Estimated by a model fitted to DFT

1. sinoite (disilicon dinitride oxide), Y$_\text{Si}$–V$_\text{Si}$ center: surrogate HSE06 pairing energy for Fermi level in the middle of the gap (energy released on pairing) 0.63 eV
2. w-aluminum nitride, Ga$_\text{N}$–H$_\text{i}$ center: surrogate HSE06 (remark: shallow levels aren't counted) E(+2/+1) - E$_{VBM}$ 1.44 eV
3. zinc-blende ZnS in F$\bar{4}$3m, No. 216, diffusion of interstitial Be, +2 charge state: ML-r2SCAN migration barrier 0.81 eV
4. 4H-silicon carbide in P6$_3$mc, No. 186, diffusion of interstitial Hf, +2 charge state: ML-predicted r2SCAN migration barrier 2.28 eV
5. diamond cubic silicon, In$_\text{Si}$–Zn$_\text{Si}$ center: ML-estimated HSE06 (remark: shallow levels aren't counted) E(+1/0) - E$_{VBM}$ 0.01 eV
6. bixbyite yttrium oxide, Hf$_\text{Y}$–Co$_\text{i}$ center: ML-predicted HSE06 (remark: shallow levels aren't counted) E$_{CBM}$ - E(0/−1) 0.39 eV
7. zinc-blende indium phosphide, O$_\text{P}$–V$_\text{P}$ center: ML-predicted HSE06 pairing energy for (O$_\text{P}$-V$_\text{P}$)$^{0}$ from O$_\text{P}^{+1}$ + V$_\text{P}^{-1}$ (energy released on pairing) 0.83 eV
8. α-gallium nitride, Fe$_\text{Ga}$–Ga$_\text{i}$ center: ML-estimated HSE06 pairing energy for (Fe$_\text{Ga}$-Ga$_\text{i}$)$^{+3}$ from Fe$_\text{Ga}^{0}$ + Ga$_\text{i}^{+3}$ (energy released on pairing) 1.03 eV